| crystal | space group | system | theory | remark | result |
|---|---|---|---|---|---|
| LuWB4 | Pbam | - | ML-revTPSS | - | energy of formation -0.63 eV/atom |
| monoclinic PbTi3O7(101)/tetragonal CuGaS2(110) interface, coincidence cell 2 | - | - | ML-r2SCAN+rVV10 with HSE06 band edges | - | valence offset (film less substrate) -1.68 eV |
| Pa5Pb3Se | P6_3/mcm, hexagonal | (10-10) facet | ML-r²SCAN | - | surface energy 1.09 J/m2 |
| hexagonal Ru(0001) on top of cubic CoSi2(110) | - | - | ML-r2SCAN+rVV10 | this method failed a lab check | work of separation 4.78 J/m² |
| TcNi2 | Cmcm, orthorhombic | (0 0 1) facet | an ML model of the study of adsorption in HSE06 (starting from r2SCAN's structures) | - | adsorption energy of OH by HSE06 -0.43 eV |
| cubic LaRu2(100)/cubic Mg3NF3(100) contact, coincidence cell 2 | - | - | ML-r2SCAN+rVV10 with HSE06 band edges | this method failed a lab check | electron barrier 2.22 eV |
| Li3Ag14IBr18 | Cm | - | ML-r²SCAN | - | static permittivity 8.4 |
| lanthanum oxide (La2O3) | Pnma, orthorhombic | temperature: 300 K | ML-r²SCAN | - | isotopically pure lattice thermal conductivity 2.32 W/(m K) |
| Be2AsN3 | C2, monoclinic | temperature: 300 | ML-r2SCAN+rVV10 | - | mean lattice thermal conductivity with one isotope of each element at 300 K by the Boltzmann equation in r2SCAN 89 W/(m K) |
| MnO2Pt3 | Pmmm, orthorhombic | (0 0 1) facet | ML-r²SCAN | - | surface energy 0.86 J/m2 |
| K2AgCl3 | Pnma, orthorhombic | (0 0 1) facet, from the bulk band edges | ML-r2SCAN+rVV10 | - | ionization energy 5.58 eV |
| Y2ZrC3 | P-3m1, trigonal | - | ML-r²SCAN | - | phonon-limited resistivity at 300 K 32.2 μΩ cm |
| ScNi2/GaN(000-1) Schottky junction | - | - | ML-r²SCAN | - | interface energy 0.57 J/m² |
| Pt(001)/MgAl2O4(001) (spinel structure) interface | - | - | ML-r2SCAN+rVV10 with HSE06 band edges | - | electron barrier 3.98 eV |
| GaAs0.5Sb0.5/In0.5Al0.5As0.9375Sb0.0625 on GaSb(001) | - | - | ML-HSE06 with spin–orbit coupling | this method failed a lab check | electron barrier from the first layer into the second 0.14 eV |
| Fd-3m ZnGa2O4(111) on F-43m GaAs(111)A, fit 3 | - | - | ML-r2SCAN+rVV10 | this method failed a lab check | work of separation 2.33 J/m² |
| trigonal SrZn2As2(10-11) on top of monoclinic Pt3Si(11-1) | - | - | ML-r2SCAN+rVV10 | this method failed a lab check | work of separation 1.71 J/m² |
| La2TiGe3 | Fmmm, orthorhombic | - | ML-r²SCAN | - | energy of formation -0.80 eV/atom |
| NaCaBiMoO6 | P2_1, monoclinic | - | ML-HSE06 | - | electronic permittivity 3.97 |
| Cd4ZnTe5 | R3m, rhombohedral | - | ML-r²SCAN | - | electronic permittivity by r2SCAN 7.54 |
| a-In-Ge-Ti-O (cation ratio In:Ge:Ti = 51:25:24) | - | - | ML-r2SCAN+rVV10 | a learned potential made the glass | formation energy -2.16 eV/atom |
| Mn3Ru2O10 | P42/mnm | - | ML-r2SCAN+U | without LO-TO splitting | top optical phonon 767 cm-1 |
| Cs3Ag | P6_3/mcm, hexagonal | (10-10) facet | ML-RPBE | - | adsorption energy of H by RPBE 0.03 eV |
| MgCo6GaC2 | Fm-3m, cubic | Ga vacancy migration, path: the easiest | ML-r2SCAN on a learned potential's paths | - | migration barrier 1.80 eV |
| ZnPt2Si2 | P-3m1 | (10-12) surface | ML-RPBE | - | adsorption energy of H by RPBE -0.12 eV |
| Pnma Ru2Si(100) on P21/c HfO2(10-1) | - | - | ML-r2SCAN+rVV10 with HSE06 band edges | this method failed a lab check | electron barrier 2.18 eV |
| MgYMn2O5 | P4/mmm, tetragonal | Mn and Y on each other's sites, charge: 0 | ML-r2SCAN+U | - | energy to exchange two nearby atoms 2.01 eV |
| amorphous bismuth-tellurium-selenium (6 at.% Bi, 40 at.% Te and 54 at.% Se) | - | - | ML-r²SCAN | a learned potential made the glass | static dielectric constant 24.7 |
| Be13O20 | P3m1, trigonal | - | ML-HSE06 | - | estimated band gap 4.83 eV |
| GaN covered by amorphous Sc0.7Mg0.3O1.35 | - | - | ML-r2SCAN with hybrid band edges | a learned potential made the glass; this method failed a lab check | electron barrier 1.67 eV |
| HgCd2Se2S | Cmc2_1, orthorhombic | interstitial H | ML-r2SCAN+rVV10 with HSE06 band edges | further charges may be stable | transition level above valence band (+1/0) 1.20 eV |
| Hf6ZnAs2 | P-62m, hexagonal | As vacancy migration, path: the easiest | ML-r2SCAN+rVV10 on a learned potential's paths | - | migration barrier 2.16 eV |